Surrogate-model predictions

Q: What does ML-estimated HSE06 give for a single Li atom replacing Hf as a nearest neighbour of substitutional Be on the Hf site in baddeleyite-type HfO2 (remark: shallow levels aren't counted)?
A: The -2/-3 thermodynamic level (from VBM) is 1.88 eV.

Task: estimate the estimated HSE06 result for the nearest-neighbour configuration of the Zn_C substitutional defect and an extra Cl atom between lattice sites in cubic diamond (C).
Answer: binding energy with the Fermi level at mid-gap 3.93 eV

Task: estimate the estimated HSE06 result for N at a site normally held by As adjacent to a single Al atom replacing Ga in zinc-blende GaAs in F-43m.
Answer: association energy for Al_Ga(0) + N_As(0) → Al_Ga–N_As(0) 0.27 eV

Q: What does estimated HSE06 give for the Al_Si-Sn_Si pair in β-Si3N4?
A: The energy released by the reaction Al_Si(0) + Sn_Si(0) → Al_Si–Sn_Si(0) is 0 eV.

Q: What does surrogate HSE06 give for a complex of Sc on the Zr site and a vacancy on the Zr site in m-ZrO2?
A: The binding energy of the complex formed via Sc_Zr(-1) + v_Zr(-4) → Sc_Zr–v_Zr(-5) is -0.57 eV.

Task: estimate the surrogate HSE06 result for the first-neighbour pair formed by As occupying one N site and the Al interstitial in wurtzite AlN in P63mc.
Answer: Fermi-level-dependent binding energy at the conduction band's bottom 0.78 eV

Q: What does surrogate r2SCAN give for N(P) diffusing via V(P) in the -2 charge state in GaP (zinc-blende)?
A: The migration energy is 2.7 eV.

Q: What does estimated HSE06 give for Ti_i in the +3 charge state in SiC in P63mc (4H)?
A: The migration barrier is 2.72 eV.

Q: What does ML-HSE06 give for As on Si's site next to interstitial Na in c-Si?
A: The fixed-charge binding energy (q = 0) is 0.09 eV.

Task: estimate the ML-predicted HSE06 result for the nearest-neighbour configuration of a single Mo atom replacing Ga and Mg substituting for Ga in monoclinic Ga2O3.
Answer: fixed-charge binding energy (q = -1) 0.02 eV

Task: estimate the ML-estimated HSE06 result for substitutional carbon on the lanthanum sublattice paired with a vacant oxygen site in A-type La2O3 (remark: shallow levels aren't counted).
Answer: +4/+3 level, VBM-referenced 0.44 eV

Q: What does ML-estimated HSE give for the complex formed by an interstitial vanadium atom and gallium-site molybdenum in CuAu-I ordered In$_{0.5}$Ga$_{0.5}$As (an ordered alloy) (remark: shallow levels aren't counted)?
A: The (2+/+) level relative to the valence band maximum is 0.19 eV.

Q: What does ML-HSE06 give for substitutional selenium on the oxygen sublattice next to the oxygen vacancy in Hf0.5Zr0.5O2 in hafnia's polar orthorhombic form, with Hf and Zr in alternate (001) planes (remark: shallow levels aren't counted)?
A: The +8/+6 thermodynamic level (from VBM) is 0.51 eV.

Q: What does surrogate HSE06 give for the N_O-N_i complex in rutile SnO2?
A: The complex binding energy for total charge +2 is 1.82 eV.

Q: What does estimated HSE06 give for the C_Al substitutional defect and one Li atom in place of a host Al atom on neighbouring sites in α-Al2O3 (remark: shallow levels aren't counted)?
A: The +1/0 level, VBM-referenced is 1.21 eV.

Q: What does surrogate HSE06 give for a nearest-neighbor pair of zirconium replacing a zinc atom and antimony in place of one zinc atom in zinc-blende ZnSe?
A: The complex binding energy, Sb_Zn(0) + Zr_Zn(0) → Sb_Zn–Zr_Zn(0) is 0.56 eV.